Machine-learning estimates, not calculations

Yb3Si5(10-11) deposited on W2C(111)
functional: ML-estimated r2SCAN+rVV10
work of separation per unit area: 3.75 J m⁻²

P63/mmc Zn(0001) on Pm-3n Nb3Te(110)
functional: ML-estimated r2SCAN+rVV10
work of separation per unit area: 3.67 J m⁻²